Machine-learning estimates, not calculations

Within ML-r²SCAN+rVV10, Ca4As2O(101) on SnO2(100) is found to have a work of separation of 1.2 J/m².
Within ML-r²SCAN+rVV10, Cmcm TaB(001) on R-3m KLaS2(10-14) (remark: this method failed a lab check: work of separation) is found to have a work of separation of 1.8 J/m².
Within ML-r²SCAN+rVV10, Fd-3m Bi2Ir2O7(100) on I4/mmm WSi2(001) is found to have a work of separation of 2.8 J/m².
Within ML-r²SCAN+rVV10, the Pb(001)–ZrO2-ended BaZrO3(001) interface (remark: this method failed a lab check: a work of adhesion's change between two substrates) is found to have a work of separation of 0.5 J/m².
Pm-3m HoTl(111) on Fm-3m KBr(110) was studied in ML-r²SCAN+rVV10 (remark: this method failed a lab check: work of separation), where its work of separation equals 0.5 J/m².
Cmcm CaTi2O4(001) on Fm-3m NaI(100) was studied in ML-r²SCAN+rVV10 (remark: this method failed a lab check: work of separation), where its work of separation equals 0.5 J/m².
I-42m Zr3GeO8(001) on I41/a CaZnF4(001) was studied in ML-r²SCAN+rVV10, where its work of separation equals 2.3 J/m².
Within ML-r²SCAN+rVV10, ScPd3(110) on ZrRh3(110) is found to have a work of separation of 4.9 J/m².
Fm-3m Pt(111) on P63mc ZnO(0001)B was studied in ML-r²SCAN+rVV10 (remark: this method failed a lab check: work of separation), where its work of separation equals 1.8 J/m².
Pbcn W2C(101) on P63/mmc Zr3Al3C5(0001) was studied in ML-r²SCAN+rVV10, where its work of separation equals 3.5 J/m².
Within ML-r²SCAN+rVV10, CoSn(0001) on InSb(111)B (remark: this method failed a lab check: work of separation) is found to have a work of separation of 2.3 J/m².
Within ML-r²SCAN+rVV10, SrHg(110) on Ba3V2O8(01-12) (remark: this method failed a lab check: work of separation) is found to have a work of separation of 1.1 J/m².
Within ML-r²SCAN+rVV10, Cr2O3(10-11) on KCl(100) is found to have a work of separation of 0.5 J/m².
Within ML-r²SCAN+rVV10, SrMg2Sb2(0001) on RbSmO2(0001) is found to have a work of separation of 0.2 J/m².
Nb3Si2(110) on ZrTe2(0001) was studied in ML-r²SCAN+rVV10, where its work of separation equals 1.5 J/m².
Al(111) on YGe3(010) was studied in ML-r²SCAN+rVV10, where its work of separation equals 1.9 J/m².
Within ML-r²SCAN+rVV10, cubic La(111) on InGaO3(0001) (remark: this method failed a lab check: work of separation) is found to have a work of separation of 3.8 J/m².
Within ML-r²SCAN+rVV10, AgGaTe2(101) on TmNiSb(110) is found to have a work of separation of 1.3 J/m².
the Co(0001)–Co-ended CoSi(111) interface was studied in ML-r²SCAN+rVV10 (remark: this method has passed no lab check, and failed one on pairs that react), where its work of separation equals 3.7 J/m².
SrNb4O6(001) on NaH(100) was studied in ML-r²SCAN+rVV10 (remark: this method failed a lab check: work of separation), where its work of separation equals 1.1 J/m².
Within ML-r²SCAN+rVV10, YCo5(0001) on TaO2(101) is found to have a work of separation of 2.8 J/m².
Within ML-r²SCAN+rVV10, hexagonal La(0001) on Pb(111) is found to have a work of separation of 1.7 J/m².
Within ML-r²SCAN+rVV10, WSi2(001) on SrMg2N2(0001) (remark: this method failed a lab check: work of separation) is found to have a work of separation of 2.1 J/m².
Within ML-r²SCAN+rVV10, Re(0001) on FeNi3(111) is found to have a work of separation of 4.9 J/m².
Within ML-r²SCAN+rVV10, I41/amd Mo2N(001) on I4/mcm TiSb2(110) is found to have a work of separation of 2.3 J/m².
Within ML-r²SCAN+rVV10, Ta2C(0001) on GdScO3(100) (remark: this method failed a lab check: work of separation) is found to have a work of separation of 2.5 J/m².
Within ML-r²SCAN+rVV10, In(001) on ThNi2(10-10) is found to have a work of separation of 3.1 J/m².
Co2B(110) on Mg(0001) was studied in ML-r²SCAN+rVV10, where its work of separation equals 2.9 J/m².
β-MoTe2(001) on BaS3(100) was studied in ML-r²SCAN+rVV10 (remark: this method failed a lab check: work of separation), where its work of separation equals 0.3 J/m².
Ir(111) on K3Bi(0001) was studied in ML-r²SCAN+rVV10 (remark: this method failed a lab check: work of separation), where its work of separation equals 1.4 J/m².
Within ML-r²SCAN+rVV10, Cu(111) on GdScO3(110) (remark: this method failed a lab check: work of separation) is found to have a work of separation of 1.1 J/m².
Fm-3m YH2(111) on P-3m1 Tm2O2S(0001) was studied in ML-r²SCAN+rVV10 (remark: this method failed a lab check: work of separation), where its work of separation equals 2.2 J/m².